# ML estimates for known or invented materials (not calculations)

We ran ML-r²SCAN+rVV10 on C6H4N3Cl (P-1) and found that its electron effective mass m_e* along the c direction is 3.6 mₑ. When Na4BiPu3Te8 (P-1) is calculated with ML-r2SCAN, the electron effective mass m_e* along the c direction is 20.3 mₑ.